Surrogate-model predictions

formula, system, method, result
tetragonal SrTiO3, nearest-neighbor pair of W replacing a Sr atom and Ga in place of one Ti atom, ML-HSE06, binding energy for Ga_Ti(-1) + W_Sr(+3) → Ga_Ti–W_Sr(+2) 0.28 eV
romarchite (SnO), In_Sn substitution paired with a Be_i interstitial, ML-estimated HSE06, binding energy (positive if they attract) (In_Sn(-1) + Be_i(+2) → In_Sn–Be_i(+1)) 0.69 eV